# ML estimates for possibly hypothetical materials (not simulated directly)

Within ML-r2SCAN meta-GGA, La3Ir7Sn2 (#166) is found to have an electrical resistivity times electron MFP of 23.8 ×10⁻¹⁶ Ω m². Within ML-r2SCAN meta-GGA, Ca8Zn8Cr15Ag5 (R3m) is found to have a reflectance at 633 nm of 55.2 %.